Machine-learning estimates, not calculations

## α-Al2O3, vacancy on the Al sublattice directly beside Be occupying one Al site
estimated HSE06 results
remark: shallow levels aren't counted
thermodynamic -1/-2 level above the valence band: 1.85 eV

## monoclinic HfO2 in P21/c, 1NN complex of Cu substituting for Hf with Sc occupying one Hf site
estimated HSE06 results
remark: shallow levels aren't counted
thermodynamic -2/-3 level above the valence band: 2.24 eV

## hexagonal GaN, substitutional Cu on the Ga site directly beside a vacant N site
ML-predicted HSE06 results
fixed-charge binding energy for Cu_Ga(-1) + v_N(+1) → Cu_Ga–v_N(0): 1.78 eV

## monoclinic ZrO2 in P21/c, 1NN complex of Nb substituting for Zr with Be at a site normally held by Zr
ML-predicted HSE06 results
charge-conserving binding energy for Be_Zr(-2) + Nb_Zr(+1) → Be_Zr–Nb_Zr(-1): 0.65 eV

## 4H-SiC, Ca on C's site next to P on C's site
ML-HSE06 results
binding energy of the +1 complex: 0.34 eV